# Values estimated by a neural network (not first-principles results)

Compound & Symmetry & System & Functional & Remark & Result \\
\hline
monoclinic Y2GaSbTe4 & P21/m & gallium–yttrium anti-site defect pair, charge: 0 & ML-r²SCAN+rVV10 & - & formation energy of a close antisite pair 1.39 eV \\
InxAl1−xSb (x = 0.0625)/InSb heterostructure on a (001) InP substrate & - & - & ML-HSE06+SOC & this method failed a lab check & ΔE_v (first layer relative to the second layer) -0.66 eV \\
single-layer PtTe2/ZrSiSe & - & - & ML-r²SCAN+rVV10 & - & unrelaxed work of adhesion 0.32 J m⁻² \\
BaMg2As2(0001) (P-3m1) with a NbAs2(10-1) (C2/m) overlayer & - & - & ML-r²SCAN+rVV10 with HSE06 band edges & this method failed a lab check & n-type Schottky barrier 1.11 eV \\
orthorhombic Rb2CdOF2 & Immm & - & ML-r2SCAN meta-GGA & without LO-TO splitting & highest optical phonon frequency at Γ 471 1/cm \\
InxGa1−xP (x = 0.5)/Al0.5Ga0.5As0.4375Sb0.5625 heterostructure on a (110) GaP substrate & - & - & ML-HSE06+SOC & this method failed a lab check & ΔE_c (second layer relative to the first layer) -0.25 eV \\
orthorhombic CsPtO2 & Cmcm & - & ML-r2SCAN meta-GGA & - & heat of formation -1.03 eV/atom \\
La6P2N & P21/c & - & ML-r2SCAN meta-GGA & - & electrical resistivity at 300 K 268 μΩ-cm \\
film of AlZn on a-Al2O3 & - & - & ML-r2SCAN meta-GGA & a learned potential made the glass; this method failed a lab check & WF_eff 3.70 eV \\
monoclinic Ga2CAg & C2/m & - & ML-r2SCAN meta-GGA & - & heat of formation 0.04 eV/atom \\
monolayer InSe on VS2 & - & - & ML-r²SCAN+rVV10 with HSE06 band edges & this method failed a lab check & n-type Schottky barrier 1.40 eV \\
monoclinic Ni4ReF6 & C2/c & - & ML-r2SCAN meta-GGA & - & heat of formation -1.47 eV/atom \\
Nb2O5(100) (C2/c) with an Au(100) (Fm-3m) overlayer & - & - & ML-r²SCAN+rVV10 with HSE06 band edges & this method failed a lab check & n-type Schottky barrier 0.27 eV \\
monoclinic Rb3BP2 (22-1) surface & C2/c & - & ML-r2SCAN meta-GGA & - & surface energy σ 0.26 J m⁻² \\
monoclinic Rb2CdP8Pd2O25 & P21/c & - & ML-r2SCAN meta-GGA & - & shear modulus 20.5 GPa \\
ZrO2(110) (Fm-3m) with a TiSb2(101) (I4/mcm) overlayer & - & - & ML-r²SCAN+rVV10 with HSE06 band edges & this method failed a lab check & n-type Schottky barrier 0.88 eV \\